Approximate values from a learned model for real and hypothetical materials (not first-principles results).

With ML-r²SCAN and r²SCAN+rVV10, we obtain for Bi$_2$GaAlCl$_{12}$ (space group P2$_1$/c) a static dielectric constant of 8. Calculations on antisite Ge on the Te sublattice ($\mathrm{Ge_{Te}}$) in Ge$_2$TeS$_4$ (space group P2$_1$/c) (in the growth that favours it most) with ML-r²SCAN+rVV10 with HSE06 band edges (remark: further charges may be stable) yield a defect formation energy at mid-gap of 1.1 eV.